Estimates from a network trained on simulations for known or invented materials (not simulated directly):

formula, functional, remark, formation energy relative to the pure elements [eV per atom]
glassy B30Ca58H4N8 (mass density 2.078 g cm⁻³), ML-r2SCAN+rVV10, a learned potential made the glass, -0.22
amorphous Fe60B31Si9, ML-DFT-r2SCAN, a learned potential made the glass, -0.05
amorphous Si78Mg22 oxynitride with 19% N, ML-r2SCAN+rVV10, a learned potential made the glass, -2.56
glassy Mg41Sb19Se40, ML-r2SCAN+rVV10, a learned potential made the glass, -0.91
glassy Ta0.53Nb0.33Y0.14O2.36, ML-r2SCAN+rVV10, a learned potential made the glass, -3.08
glassy B13Si83Ta4, ML-DFT-r2SCAN, a learned potential made the glass, 0.27
amorphous Ge43As3Se54, ML-r2SCAN+rVV10, a learned potential made the glass, -0.14
glassy Nb0.53B0.31P0.16O2.19, ML-r2SCAN+rVV10, a learned potential made the glass, -2.67